Surrogate-model predictions

According to estimated r2SCAN+rVV10, hexagonal CdS(10-10) deposited on cubic AgBr(100) has a separation work of 0.57 J/m2. According to estimated r2SCAN+rVV10, hexagonal Tm(0001) deposited on rhombohedral KHoS<sub>2</sub>(10-11) (remark: this method failed a lab check: work of separation) has a separation work of 1.48 J/m2. According to estimated r2SCAN+rVV10, cubic Co<sub>2</sub>MnGa(111) deposited on rhombohedral MoB<sub>2</sub>(10-11) has a separation work of 5.1 J/m2. At the estimated r2SCAN+rVV10 level, Pm-3m ThTe(110) on P-421c Pd4Se(100) shows a separation work of 3.56 J/m2. According to estimated r2SCAN+rVV10, orthorhombic Co<sub>2</sub>Si(100) deposited on tetragonal CuAu(101) has a separation work of 3.1 J/m2. At the estimated r2SCAN+rVV10 level, Pm-3m BaNbO3(100) on F-43m VFeSb(100) (remark: this method failed a lab check: work of separation) shows a separation work of 2.21 J/m2. According to estimated r2SCAN+rVV10, P63/mmc Ru(10-11) on I4/mmm Ca4Sb2O(001) (remark: this method failed a lab check: work of separation) has a separation work of 1.97 J/m2. According to estimated r2SCAN+rVV10, cubic NbFeSb(110) deposited on monoclinic AlWO<sub>4</sub>(20-1) has a separation work of 1.12 J/m2. At the estimated r2SCAN+rVV10 level, orthorhombic Cu<sub>2</sub>SnTe<sub>3</sub>(010) deposited on cubic YNi<sub>2</sub>(100) shows a separation work of 2.55 J/m2. At the estimated r2SCAN+rVV10 level, rhombohedral RbLuO<sub>2</sub>(0001) deposited on cubic CaF<sub>2</sub>(111) shows a separation work of 0.23 J/m2. At the estimated r2SCAN+rVV10 level, Fm-3m Ag(111) on C2/m TaAs2(20-1) shows a separation work of 1.78 J/m2. According to estimated r2SCAN+rVV10, Pm-3m TbHg(100) on Fm-3m YB12(110) has a separation work of 3.72 J/m2. At the estimated r2SCAN+rVV10 level, orthorhombic PtGe<sub>2</sub>(110) deposited on cubic ZnAl<sub>2</sub>O<sub>4</sub>(110) (remark: this method failed a lab check: work of separation) shows a separation work of 1.14 J/m2. At the estimated r2SCAN+rVV10 level, cubic TbHg(111) deposited on hexagonal TaB<sub>2</sub>(0001) shows a separation work of 3.78 J/m2. According to estimated r2SCAN+rVV10, tetragonal CuInSe<sub>2</sub>(101) deposited on tetragonal AgInS<sub>2</sub>(101) has a separation work of 1.28 J/m2. According to estimated r2SCAN+rVV10, tetragonal Hf<sub>3</sub>Te<sub>2</sub>(001) deposited on cubic KZnF<sub>3</sub>(100) (remark: this method failed a lab check: work of separation) has a separation work of 0.43 J/m2. According to estimated r2SCAN+rVV10, Pm-3m LaCd(110) on Cmcm CrB(010) has a separation work of 2.89 J/m2. According to estimated r2SCAN+rVV10, P4/nmm InBi(102) on P3121 Te(10-10) (remark: this method failed a lab check: work of separation) has a separation work of 0.34 J/m2. At the estimated r2SCAN+rVV10 level, Fm-3m ThGe(100) on Pca21 PtGeSe(010) (remark: this method failed a lab check: work of separation) shows a separation work of 1.4 J/m2. At the estimated r2SCAN+rVV10 level, P-3m1 Ti2O(10-10) on R-3c AlF3(01-12) (remark: this method failed a lab check: work of separation) shows a separation work of 1.42 J/m2. At the estimated r2SCAN+rVV10 level, tetragonal Zr<sub>3</sub>Te(101) deposited on tetragonal AgInS<sub>2</sub>(101) (remark: this method failed a lab check: work of separation) shows a separation work of 2.29 J/m2. According to estimated r2SCAN+rVV10, cubic HoRh(110) deposited on cubic NaF(100) (remark: this method failed a lab check: work of separation) has a separation work of 0.75 J/m2. At the estimated r2SCAN+rVV10 level, tetragonal Rb<sub>2</sub>HgO<sub>2</sub>(001) deposited on rhombohedral NaBiO<sub>3</sub>(0001) shows a separation work of 0.56 J/m2. At the estimated r2SCAN+rVV10 level, Pm-3m KMgF3(100) on I-4 ZnGa2Te4(100) shows a separation work of 0.18 J/m2. At the estimated r2SCAN+rVV10 level, cubic TiRe(110) deposited on orthorhombic CoGe<sub>2</sub>(201) shows a separation work of 4.38 J/m2. At the estimated r2SCAN+rVV10 level, cubic TaIr<sub>3</sub>(111) deposited on rhombohedral La<sub>4</sub>Ti<sub>3</sub>O<sub>12</sub>(0001) (remark: this method failed a lab check: work of separation) shows a separation work of 1.83 J/m2. According to estimated r2SCAN+rVV10, cubic TbHg(100) deposited on cubic YZn(111) has a separation work of 2.64 J/m2. According to estimated r2SCAN+rVV10, cubic LaSn<sub>3</sub>(111) deposited on orthorhombic KAuO<sub>2</sub>(001) (remark: this method failed a lab check: work of separation) has a separation work of 0.27 J/m2. According to estimated r2SCAN+rVV10, cubic ZrOS(110) deposited on tetragonal AlGaAs<sub>2</sub>(100) [zincblende (110)] has a separation work of 1.54 J/m2. According to estimated r2SCAN+rVV10, P63/mmc Ti3Al(10-10) on P-62m Pd2Ge(11-21) has a separation work of 3.78 J/m2. According to estimated r2SCAN+rVV10, orthorhombic AuSn<sub>4</sub>(010) deposited on cubic BaSnO<sub>3</sub>(100) (remark: this method failed a lab check: work of separation) has a separation work of 0.93 J/m2. At the estimated r2SCAN+rVV10 level, hexagonal PtSn(10-10) deposited on orthorhombic NbB(010) shows a separation work of 3.25 J/m2.